Machine-learning estimates, not calculations

4H-carborundum in P6<sub>3</sub>mc, As<sub>C</sub>–Cl<sub>C</sub> complex by ML-estimated hybrid DFT (HSE06) -> pair binding energy (As<sub>C</sub><sup>+1</sup> + Cl<sub>C</sub><sup>-1</sup> -> (As<sub>C</sub>-Cl<sub>C</sub>)<sup>0</sup>, positive = bound) 0.26 eV
o-hafnium dioxide in Pca2<sub>1</sub>, W<sub>Hf</sub>–Fe<sub>i</sub> complex by ML-estimated hybrid DFT (HSE06) -> pair binding energy (W<sub>Hf</sub><sup>+1</sup> + Fe<sub>i</sub><sup>+1</sup> -> (W<sub>Hf</sub>-Fe<sub>i</sub>)<sup>+2</sup>, positive = bound) 0.3 eV
corundum aluminium oxide in R-3c, vacancy-mediated silicon diffusion on the oxygen sublattice, doubly negative by surrogate DFT (r2SCAN) -> migration barrier 4.97 eV
HfZrO4 in Pc, Ge on Zr's site next to Y on Zr's site, an ordered alloy by estimated hybrid DFT (HSE06) (remark: shallow levels aren't counted) -> (0/-1) acceptor level above the valence band 0.88 eV
beta-Ga2O3 in C2/m, Ti on Ga's site next to interstitial Co by estimated hybrid DFT (HSE06) -> pair binding energy (Fermi level at the host's own trapped hole's level, positive = bound) -0.93 eV
rutile titania in P4<sub>2</sub>/mnm, Ti<sub>O</sub>–C<sub>i</sub> complex by ML-predicted hybrid DFT (HSE06) (remark: shallow levels aren't counted) -> (0/-1) acceptor level above the valence band 3.17 eV
wurtzite AlN in P63mc, B on Al's site next to O on N's site by ML-predicted hybrid DFT (HSE06) (remark: shallow levels aren't counted) -> (+1/-1) transition level below the conduction band 0.55 eV